Estimates, from a fitted model

ML-estimated volume per atom [Å³ per atom]
HfTl2S3 (P21/m): 25
Co3Sn1.19In0.81S2: 15.7
SnP2O10: 15.5
Br11Ga3H3Ta: 28
Ni2PbTb2 (P4/mbm, #127): 21
FeGe2Nd2: 22
C12Na20Cl8N2Ni3O2: 18.6
Ag3Ga (Pm-3n, #223): 16.6
H4Si5S12: 22
Na0.95K0.05TiO2: 10.9
Ag4TeN2O2: 16.8
Ce2IrLiO6 (P21/c, #14): 12.0
Re3S7F7: 17.9
F5KOs: 15.2
CdCu7I9KO8Se2: 24
Ba2Mg2O12RbV3: 14.5
NdNi2P2: 14.6
Cu3DyMn4O12: 9.6
Cl6Cs2GeSn: 33
VP2H2CO8 (Pna21, #33): 11.5
DyFe4Ga: 14.8
GaLa4NO8Si: 15.2
PBr3O4F10: 15.5
K2Mg2O12Se3 (Pbcn, #60): 14.4